At the ML-r2SCAN with HSE06 band edges level, the AlGaN2 (000-1)–TiGa3 interface (remark: this method failed a lab check) shows an electron Schottky barrier of 1.33 eV.

At the ML-r2SCAN with HSE06 band edges level, ZrRh3 on Si(111) (remark: this method failed a lab check) shows an electron Schottky barrier of 0.58 eV.

According to ML-r2SCAN with HSE06 band edges, Mo2N on AlGaN2(000-1) (remark: this method failed a lab check) has an electron Schottky barrier of 2.35 eV.

According to ML-r2SCAN with HSE06 band edges, the β-Ga2O3 (100)–Ag3Sn interface (remark: this method failed a lab check) has an electron Schottky barrier of 0.50 eV.

According to ML-r2SCAN with HSE06 band edges, HfCo on GaAs(110) (remark: this method failed a lab check) has an electron Schottky barrier of 0.45 eV.

According to ML-r2SCAN with HSE06 band edges, the AlGaN2 (10-10)–FeAl interface (remark: this method failed a lab check) has an electron Schottky barrier of 1.73 eV.

According to ML-r2SCAN with HSE06 band edges, the Si (111)–RhPb2 interface (remark: this method failed a lab check) has an electron Schottky barrier of 0.63 eV.

At the ML-r2SCAN with HSE06 band edges level, the 3C-SiC (110)–LaZn interface (remark: this method failed a lab check) shows an electron Schottky barrier of 0.69 eV.

According to ML-r2SCAN with HSE06 band edges, Mg2Au on c-BN(001) (remark: this method failed a lab check) has an electron Schottky barrier of 2.91 eV.

According to ML-r2SCAN with HSE06 band edges, the Ge (110)–ErPt3 interface (remark: this method failed a lab check; 4f levels left out) has an electron Schottky barrier of 0.63 eV.

According to ML-r2SCAN with HSE06 band edges, the 4H-SiC (000-1)–RhSn interface (remark: this method failed a lab check) has an electron Schottky barrier of 1.32 eV.

According to ML-r2SCAN with HSE06 band edges, Pt2Sn3 on GaN(0001) (remark: this method failed a lab check) has an electron Schottky barrier of 0.98 eV.